According to ML-r2SCAN on a learned potential's paths, Te interstitial migration in CdTe (F-43m, #216) (path: the easiest) has a migration barrier of 0.11 eV.
At the ML-r2SCAN+rVV10 level, RbGaAl2Br8 (R-3, #148) shows a mean electron mass of 0.50 m_e.